Estimated by a model fitted to DFT

Calculations on a defect pair of B on the Si site and Bi on the Si site in 4H-SiC with ML-HSE06 hybrid DFT yield a binding energy (B(Si)′ + Bi(Si)′ -> (B(Si)-Bi(Si))′′, > 0 is attractive) of 0 eV.
With surrogate HSE06 hybrid DFT, we obtain for a defect pair of a vacant O site and a Li interstitial defect in monoclinic HfO2 a binding energy (neutral defects, > 0 is attractive) of 1.35 eV.
With surrogate HSE06 hybrid DFT, we obtain for a defect pair of W on the Al site and a vacant Al site in wurtzite AlN (space group #186) a binding energy (W(Al)••• + Va(Al)× -> (W(Al)-Va(Al))•••, > 0 is attractive) of 0.52 eV.
With ML-predicted HSE06 hybrid DFT, we obtain for Re on Zr's site next to interstitial H in monoclinic ZrO2 (space group P21/c) a binding energy (Fermi level at the host's own trapped hole's level, > 0 is attractive) of -0.3 eV.
With ML-estimated r2SCAN meta-GGA, we obtain for Nb(i) migration in corundum Al2O3 (space group #167) (q=+2) a migration barrier of 3.07 eV.
Calculations on Re(i) migration in ordered ferroelectric ZrHfO4 (space group #7) (q=+2) with ML-HSE06 hybrid DFT yield a migration barrier of 2.52 eV.
With ML-predicted r2SCAN meta-GGA, we obtain for In(i) migration in diamond-cubic Si (space group #227) (q=-1) a migration barrier of 1.12 eV.
With surrogate HSE06 hybrid DFT, we obtain for a defect pair of Na on the B site and P on the B site in hexagonal BN (remark: shallow levels aren't counted) a (+1/0) CTL above the VBM of 1.31 eV.
Calculations on a defect pair of O on the N site and P on the Ga site in wurtzite GaN with ML-predicted HSE06 hybrid DFT yield a binding energy (neutral defects, > 0 is attractive) of 0.97 eV.
With estimated HSE06 hybrid DFT, we obtain for a defect pair of Si on the N site and a Cr interstitial defect in beta-Si3N4 a binding energy (Si(N)′ + Cr(i)× -> (Si(N)-Cr(i))′, > 0 is attractive) of 1.38 eV.
Calculations on Sb(i) migration in α-quartz GeO2 (space group #152) (q=-1) with ML-estimated r2SCAN meta-GGA yield a migration barrier of 1.21 eV.
With ML-estimated HSE06 hybrid DFT, we obtain for a defect pair of Fe on the Ga site and a Fe interstitial defect in cubic GaAs (remark: shallow levels aren't counted) a (+1/0) CTL below the CBM of 1.12 eV.
With ML-HSE06 hybrid DFT, we obtain for a defect pair of Fe on the In site and Ga on the In site in bixbyite In2O3 a binding energy (neutral defects, > 0 is attractive) of -0.02 eV.